crystal  symmetry  case  functional  remark  donor level (+1/0) above Ev [eV]
monoclinic Be₂V₂O₇  C2/c  F_O  ML-hybrid DFT (HSE06)  further charges may be stable  2.4
CaS3O10  P21/c  C on O's site  ML-DD-RSH-CAM  further charges may be stable  4.6
orthorhombic Sr₂Bi₂O₇  Imma  Hᵢ  ML-r2SCAN with HSE06 band edges  further charges may be stable  1.7
Ca3Fe2O6  I4/mmm  O vacancy  ML-DD-RSH-CAM  further charges may be stable  3.5
tetragonal titanium(IV) oxide  I4₁/amd  F_O  ML-DD-RSH-CAM  further charges may be stable  4.3
AgAuO2  P21/c  Eu on Ag's site  ML-hybrid DFT (HSE06)  further charges may be stable  1.8
tetragonal indium orthotantalate  I4₁md  V_O  ML-DD-RSH-CAM  further charges may be stable  4.0
orthorhombic beryllium dichloride  Ibam  S_Cl  ML-r2SCAN+rVV10 with HSE06 band edges  further charges may be stable  1.3